Machine-learning estimates, not calculations

cuprite (Cu2O), La_Cu-Sn_Cu associate / ML-estimated HSE06 hybrid DFT / binding energy Eb for neutral defects (energy released on pairing) 0.58 eV
zinc-blende GaAs in F-43m, K on Ga's site next to interstitial Li / estimated HSE06 hybrid DFT / binding energy Eb for K_Ga^- + Li_i^+ ⇌ (K_Ga–Li_i)^0 (energy released on pairing) 0.62 eV
O2Sn in P42/mnm, #136, Re_i migration, rutile, q = +2 / ML-HSE06 hybrid DFT / migration barrier 1.49 eV
C-type O3Y2, I_O-Te_O associate / surrogate HSE06 hybrid DFT / binding energy Eb for I_O^+ + Te_O^4+ ⇌ (I_O–Te_O)^5+ (energy released on pairing) -0.07 eV
Si3N4 in P63/m, Sn migration by the interstitial mechanism, β-phase, charge +4 / ML-predicted HSE06 hybrid DFT / migration barrier 0.47 eV
4H-SiC in P63mc, Bi on Si's site next to a vacancy of Si / ML-predicted HSE06 hybrid DFT / binding energy Eb for Bi_Si^- + V_Si^2- ⇌ (Bi_Si–V_Si)^3- (energy released on pairing) 1.59 eV
2H-WS2 in P63/mmc, F on S's site next to O on S's site / ML-HSE06 hybrid DFT / binding energy Eb for F_S^0 + O_S^0 ⇌ (F_S–O_S)^0 (energy released on pairing) 0.33 eV
diamond (C), Pt_C-S_C associate / estimated HSE06 hybrid DFT / binding energy Eb for neutral defects (energy released on pairing) 4.78 eV
baddeleyite (O2Zr), Cd_Zr-O_i associate / surrogate HSE06 hybrid DFT / binding energy Eb for Cd_Zr^2- + O_i^2- ⇌ (Cd_Zr–O_i)^4- (energy released on pairing) -0.45 eV
wurtzite ZnO in P63mc, Cl on O's site next to Sr on Zn's site / surrogate HSE06 hybrid DFT / binding energy Eb for neutral defects (energy released on pairing) -0.06 eV
alpha-Al2O3, Sn_Al-Zn_Al associate / ML-HSE06 hybrid DFT (remark: shallow levels aren't counted) / (+/0) level relative to the valence band maximum 0.5 eV
AlN, As_N-Ba_Al associate / estimated HSE06 hybrid DFT (remark: shallow levels aren't counted) / (3+/2+) level relative to the valence band maximum 1.02 eV
monoclinic HfO2 in P21/c, #14, Nb_Hf-Cr_i associate / ML-predicted HSE06 hybrid DFT / binding energy Eb for Fermi level at the host's own trapped hole's level (energy released on pairing) -0.59 eV
HfZrO4 in Pc, interstitial Cu next to interstitial F, an ordered alloy / estimated HSE06 hybrid DFT / binding energy Eb for Cu_i^+ + F_i^- ⇌ (Cu_i–F_i)^0 (energy released on pairing) 0.48 eV
F3Y in Pnma, #62, Co_i migration, orthorhombic, q = 0 / surrogate r2SCAN meta-GGA / migration barrier 0.8 eV
zircon-type HfO4Si, Lu_Hf-V_Si associate / ML-predicted HSE06 hybrid DFT / binding energy Eb for neutral defects (energy released on pairing) 0.96 eV